Surrogate-model predictions

crystal	method	remark	work of separation [J/m²]
film of cubic Yb(111) on η′-Cu$_6$Sn$_5$(100)	ML-estimated r2SCAN+rVV10	-	2.12
Y(0001) on a MoO$_2$(010) substrate	ML-estimated r2SCAN+rVV10	this method has passed no lab check, and failed one on pairs that react	3.68
R-3m Bi2Se3(0001) on Fm-3m ThO2(111)	ML-estimated r2SCAN+rVV10	-	0.5
film of rhombohedral Y$_6$WO$_{12}$(11$\bar{2}$0) on rhombohedral ScCl$_3$(0001)	ML-estimated r2SCAN+rVV10	-	0.33
P-3m1 MgCl2(0001) on Fm-3m CaTe(100)	ML-estimated r2SCAN+rVV10	-	0.18
Bi(0001) on an YTaO$_4$($\bar{1}$11) substrate	ML-estimated r2SCAN+rVV10	this method failed a lab check: a work of adhesion's change between two substrates	0.33
film of hexagonal Co(10$\bar{1}$1) on hexagonal NiSb(0001)	ML-estimated r2SCAN+rVV10	-	3.38
Cu$_3$Au(111) on a Sr-terminated SrHfO$_3$(010) substrate	ML-estimated r2SCAN+rVV10	this method failed a lab check: a work of adhesion's change between two substrates	0.99
K2PtCl4(201) (P4/mmm) on a Ca2GeO4(100) (Pnma) substrate	ML-estimated r2SCAN+rVV10	-	0.49
film of AlB2-type YbSi$_2$(11$\bar{2}$0) on trigonal MgO$_2$H$_2$(0001)	ML-estimated r2SCAN+rVV10	this method failed a lab check: work of separation	0.62
P6/mmm ZrB2(0001) on C2/m NbTe2(20-1)	ML-estimated r2SCAN+rVV10	-	2.29
film of hexagonal Pd$_2$Si(10$\bar{1}$0) on SiC(111)B [F$\bar{4}$3m]	ML-estimated r2SCAN+rVV10	this method failed a lab check: work of separation	3.55
Fm-3m KBr(100) on Fm-3m ScN(100)	ML-estimated r2SCAN+rVV10	-	0.35
film of monoclinic InGa$_3$N$_4$(010) [wurtzite (11-20)] on orthorhombic perovskite NaMgF$_3$(010)	ML-estimated r2SCAN+rVV10	-	1.5
film of bcc Mo(100) on rhombohedral Bi$_2$Te$_3$(0001)	ML-estimated r2SCAN+rVV10	this method failed a lab check: work of separation	2.51
Fm-3m HfN(100) on C2/m In2Si2O7(010)	ML-estimated r2SCAN+rVV10	this method failed a lab check: work of separation	2.81